These calculated values have been blurred a little, so none is exact

bixbyite In2O3 in Ia-3, vacancy of In next to interstitial H
functional: approximate HSE06
remark: the host may rearrange around v_In–H_i(+2); the host may rearrange around v_In(+1)
binding energy of the complex for Va$_{In}$ (q = +1) + H$_{i}$ (q = +1) → (Va$_{In}$–H$_{i}$) (q = +2) (positive = bound): 0.96 eV

cubic Y2O3 in Ia-3, Zr on Y's site next to a vacancy of Y
functional: approximate HSE06
binding energy of the complex for neutral pair from neutral constituents (positive = bound): 3.46 eV

hexagonal lanthanum oxide in P$\bar{3}$m1, pair made of H at an interstitial site and an O interstitial
functional: approximate HSE06
binding energy of the complex for H$_{i}$ (q = +1) + O$_{i}$ (q = 0) → (H$_{i}$–O$_{i}$) (q = +1) (positive = bound): 0.31 eV

monoclinic hafnium oxide, pair made of substitutional Sr on the Hf site and substitutional Ti on the Hf site
functional: approximate HSE06
binding energy of the complex for Fermi energy at the conduction band edge (positive = bound): -0.55 eV

wurtzite zinc oxide in P6$_{3}$mc, pair made of substitutional Cl on the O site and substitutional Cu on the Zn site
functional: approximate HSE06
binding energy of the complex for Cl$_{O}$ (q = +1) + Cu$_{Zn}$ (q = 0) → (Cl$_{O}$–Cu$_{Zn}$) (q = +1) (positive = bound): 0.12 eV

diamond cubic silicon in Fd$\bar{3}$m, pair made of substitutional Pt and substitutional Sb
functional: approximate HSE06
binding energy of the complex for Pt$_{Si}$ (q = -1) + Sb$_{Si}$ (q = +1) → (Pt$_{Si}$–Sb$_{Si}$) (q = 0) (positive = bound): 0.42 eV

h-boron nitride, pair made of substitutional C on the B site and substitutional Si on the B site
functional: approximate HSE06
binding energy of the complex for C$_{B}$ (q = 0) + Si$_{B}$ (q = 0) → (C$_{B}$–Si$_{B}$) (q = 0) (positive = bound): 0.79 eV

tetragonal SrTiO3 in I4/mcm, La on Sr's site next to Mg on Ti's site
functional: approximate HSE06
remark: sensitive to the host's soft mode; the perfect host can distort, which the reference lacks
binding energy of the complex for Fermi energy at mid-gap (positive = bound): -0.38 eV

cubic indium phosphide in F$\bar{4}$3m, pair made of substitutional Zn on the In site and H at an interstitial site
functional: approximate HSE06
binding energy of the complex for Fermi energy at the valence band edge (positive = bound): 0.7 eV

wurtzite aluminum nitride, pair made of substitutional Si on the Al site and a N interstitial
functional: approximate HSE06
binding energy of the complex for Si$_{Al}$ (q = +1) + N$_{i}$ (q = +1) → (Si$_{Al}$–N$_{i}$) (q = +2) (positive = bound): -0.94 eV

IGZO in P2/m, pair made of a Ga-on-Zn antisite defect and substitutional Sn on the Ga site, an ordered alloy
functional: approximate HSE06
binding energy of the complex for neutral pair from neutral constituents (positive = bound): -0.14 eV

rutile GeO2 in P42/mnm, As on Ge's site next to interstitial H
functional: approximate HSE06
binding energy of the complex for Fermi energy at the valence band edge (positive = bound): -0.59 eV

HZO in Pc, pair made of substitutional Mg on the Hf site and substitutional Y on the Zr site, an ordered alloy
functional: approximate HSE06
remark: the host may rearrange around Mg_Hf–Y_Zr(0); the host may rearrange around Mg_Hf(+1); a lower state of Mg_Hf(+1) may be missing
binding energy of the complex for Mg$_{Hf}$ (q = +1) + Y$_{Zr}$ (q = -1) → (Mg$_{Hf}$–Y$_{Zr}$) (q = 0) (positive = bound): 0.61 eV

β-gallium oxide in C2/m, pair made of substitutional Al on the Ga site and substitutional Sn on the Ga site
functional: approximate HSE06
binding energy of the complex for Fermi level at the host's own trapped hole's level (positive = bound): 0.02 eV

wurtzite GaN in P63mc, As on N's site next to Zn on Ga's site
functional: approximate HSE06
remark: As_N–Zn_Ga can rearrange into a lower defect
binding energy of the complex for As$_{N}$ (q = +1) + Zn$_{Ga}$ (q = 0) → (As$_{N}$–Zn$_{Ga}$) (q = +1) (positive = bound): 1.42 eV

alpha-quartz silica, pair made of a vacant Si site and Li at an interstitial site
functional: approximate HSE06
remark: the host may rearrange around v_Si–Li_i(0)
binding energy of the complex for Va$_{Si}$ (q = -1) + Li$_{i}$ (q = +1) → (Va$_{Si}$–Li$_{i}$) (q = 0) (positive = bound): 2.54 eV